These calculated values have been blurred a little, so none is exact

With approximate r2SCAN, we obtain for O on Si moving with a neighbouring V_Si [0] in silicon (unpaired electrons: 2) (remark: If the spin changes on the way, to 0 unpaired electrons, the barrier in r2SCAN could be as low as 1.97 eV; If the spin changes on the way, to 0 unpaired electrons, the barrier in HSE06 could be as low as 2.16 eV; In r2SCAN, in the smaller cell, this record's own spin lies at only 1.89 eV at the highest saddle of the path with 0 unpaired electrons) a rate-limiting migration barrier (in all three dimensions) of 2.43 eV. With approximate HSE06, we obtain for the Ga-on-Ge substitution next to a single Al atom replacing Ge in argutite (GeO2) (remark: the host may rearrange around Al_Ge–Ga_Ge(+1)) a transition level above valence band (+1/0) of 0.07 eV. With approximate HSE06, we obtain for a F_i interstitial beside a P_Si substitution in alpha-quartz SiO2 (P3221) (remark: P_Si–F_i(0) is lower with its parts further apart; the host may rearrange around P_Si–F_i(-2)) a 0/-2 ionization level above the VBM of 6.71 eV. With approximate HSE06, we obtain for the -4 state of Si(Hf) diffusing via V(Hf) in HfO2 (Pca21) (polar orthorhombic) a hopping barrier for long-range diffusion (along [1 0 0]) of 3.7 eV. Calculations on the Mg_Al substitutional defect and a single Li atom replacing Al on neighbouring sites in wurtzite AlN with approximate HSE06 yield a neutral complex dissociation energy of -0.2 eV. With approximate HSE06, we obtain for a nearest-neighbor pair of substitutional N on the O sublattice and a N_O substitution in MgO (Fm-3m) a +2/-1 transition level relative to the CBM (downward) of 4.5 eV. With approximate HSE06, we obtain for a single Y atom replacing Al directly beside Zr at a site normally held by Al in sapphire (Al2O3) a transition level for +1/0 relative to the VBM of 5.63 eV. Calculations on P on N's site next to P on N's site in wurtzite GaN with approximate HSE06 yield a binding energy (positive if they attract) (Fermi level at mid-gap) of 0.09 eV. Calculations on Ga in place of one Hf atom paired with substitutional Y on the Hf sublattice in HfZrO4 (Pc) (an ordered alloy) with approximate HSE06 yield a transition level above valence band (-1/-2) of 1.49 eV. With approximate HSE06, we obtain for Ca_i in charge state +2 in LaAlO3 (R-3c) (rhombohedral) a migration energy (along [1 2 -1]) of 0.95 eV. With approximate HSE06, we obtain for a single Si atom replacing N and a vacant N site on neighbouring sites in beta-Si3N4 a binding energy of the -3 complex of 1.28 eV. With approximate HSE06, we obtain for a vacancy on the Ge sublattice paired with Bi occupying one Ge site at nearest-neighbour distance in germanium a charge-conserving binding energy for Bi_Ge(+1) + v_Ge(-2) → Bi_Ge–v_Ge(-1) of 1.78 eV. With approximate HSE06, we obtain for C on O's site next to C on O's site in β-Ga2O3 (C2/m) (remark: C_O–C_O(+4) may not be converged; the host may rearrange around C_O–C_O(+4)) an energy released by the reaction C_O(0) + C_O(+4) → C_O–C_O(+4) of 2.22 eV. With approximate HSE06, we obtain for substitutional N on the Se site immediately neighbouring N at a site normally held by Se in zinc-blende ZnSe (remark: the host may rearrange around N_Se–N_Se(+2)) a thermodynamic charge transition level (+3/+2) from the valence band of 0.51 eV.